# Approximate values from a learned model for materials that may not exist

Calculations on MoNiPt6(001) (P4/mmm, tetragonal) with ML-r²SCAN yield a surface energy γ of 1.98 J m-2.
With ML-r2SCAN+rVV10, we obtain for 1L ZrNCl on a WSi2 (110) electrode an unrelaxed work of adhesion of 0.38 J m-2.
With ML-r2SCAN+rVV10, we obtain for KPrO2 (10-14) with a Rb2TeCl6 (100) overlayer, fit 2 (remark: this method failed a lab check) a work of separation of 0.22 J m-2.
Calculations on amorphous Si72Y28 oxynitride with 40% N with ML-r²SCAN (remark: a learned potential made the glass) yield an estimated band gap (tail states included) of 3.53 eV.
Calculations on RaSc(O2)2 (Cmmm) with ML-r2SCAN+rVV10 yield a heat of formation of -2.52 eV per atom.
With ML-r2SCAN with HSE06 band edges, we obtain for F on Se's site in RuMo2Se4 (P-1) (in the growth that favours it most) (remark: further charges may be stable) a defect formation energy at mid-gap of 1.18 eV.
With ML-r2SCAN+rVV10 with HSE06 band edges, we obtain for Cu2ZnSiS4 (010) grown on NaI (100) a valence band offset ΔEv (positive if lower in NaI) of 0.78 eV.
With ML-HSE06 with spin–orbit coupling, we obtain for the interface of InGaAs (25% In) with In0.625Al0.25Ga0.125As0.8125P0.1875, coherently strained to (001)-oriented InP (remark: this method failed a lab check) a valence band offset ΔEv (positive if lower in In0.625Al0.25Ga0.125As0.8125P0.1875) of 0.28 eV.
Calculations on amorphous As51Al49 oxide with an ML model of a learned potential yield a density ρ of 3.28 g/cc.
Calculations on an O(i) center in BaLa2ZnO5 (Pnma, orthorhombic) with ML-DD-RSH-CAM (remark: further charges may be stable) yield a (1+/0) defect level above the top of the valence band of 0.97 eV.
Calculations on β-Al0.25In0.25Ga1.5O3/β-Al1.5Ga0.5O3 on β-Al0.75In0.25GaO3(−201) with an ML model of a dielectric-dependent hybrid with spin–orbit coupling (remark: this method failed a lab check) yield a conduction band offset ΔEc (positive if lower in β-Al0.25In0.25Ga1.5O3) of 1.06 eV.
Calculations on Sr2ThGe4O12 (P4/nbm, tetragonal) with ML-HSE06 yield an estimated band gap of 5.20 eV.
Calculations on Y4GaC2Bi(0001) (P-6m2, hexagonal) with ML-r²SCAN yield a work function φ of 4.39 eV.
With ML-r2SCAN+rVV10, we obtain for the (010) surface of B4P2Te3 (Imm2) a surface energy γ of 0.73 J m-2.
With ML-r²SCAN, we obtain for the (101) surface of BaSc2Se4 (Pmmn) a H adsorption energy (r2SCAN) of 0.61 eV.
With ML-r²SCAN, we obtain for melt-quenched amorphous Y0.87Al0.11Sr0.02O1.49 (remark: a learned potential made the glass) a static dielectric constant of 17.3.